{"formula": "Ca7Pt24VO48", "sg": "Cmm2", "xc": "ML-HSE06", "predicted band gap [eV]": 1.49}
{"formula": "copper molybdenum telluride Cu3MoTe4", "sg": "P-43m, #215", "xc": "ML-HSE06", "predicted band gap [eV]": 0.00}
{"formula": "GaSi3N5", "sg": "Pm, #6", "xc": "ML-GW (G0W0 from HSE06)", "predicted band gap [eV]": 5.02}
{"formula": "InSc3Sr6Te5Se7", "sg": "P-1, #2", "xc": "ML-HSE06", "predicted band gap [eV]": 1.70}
{"formula": "zirconium molybdenum sulfide ZrMo7S16", "sg": "Cm, #8", "xc": "ML-HSE06", "predicted band gap [eV]": 0.69}
{"formula": "LiIr3O8", "sg": "P21/c", "xc": "ML-HSE06", "predicted band gap [eV]": 0.18}
{"formula": "Gd3Am3Cu6Te4Se8", "sg": "R32", "xc": "ML-HSE06", "predicted band gap [eV]": 0.07}
{"formula": "NiAsO3", "sg": "R-3", "xc": "ML-HSE06", "predicted band gap [eV]": 3.73}
{"formula": "Cs2Ag8Ge2IrO12", "sg": "R3m, #160", "xc": "ML-HSE06", "predicted band gap [eV]": 1.22}
{"formula": "YScTe3", "sg": "R3m", "xc": "ML-HSE06", "predicted band gap [eV]": 1.10}
{"formula": "V4O10Na", "sg": "Aem2, #39", "xc": "ML-HSE06", "predicted band gap [eV]": 1.98}
{"formula": "Cu3As4O6F6", "sg": "Cm, #8", "xc": "ML-HSE06", "predicted band gap [eV]": 3.74}
{"formula": "C22H16F6P4Sr8Se2U", "sg": "P-1", "xc": "ML-HSE06", "predicted band gap [eV]": 1.96}
{"formula": "chromium tin germanide CrSnGe4", "sg": "C2/m, #12", "xc": "ML-HSE06", "predicted band gap [eV]": 0.00}
{"formula": "CaSrRb2AsP", "sg": "Cm, #8", "xc": "ML-HSE06", "predicted band gap [eV]": 1.79}
{"formula": "Ir2S2BrCl", "sg": "Pmm2, #25", "xc": "ML-HSE06", "predicted band gap [eV]": 0.83}